# ML estimates for known or invented materials

ML-r2SCAN+rVV10 run on amorphous Ag79Te21 oxide (remark: a learned potential made the glass) finished: density = 7.01 g/cm³